Within ML-r2SCAN meta-GGA, the (111) facet of Ca₁₁Ge₁₀ (I4/mmm, no. 139) is found to have a workfunction of 3.0 eV.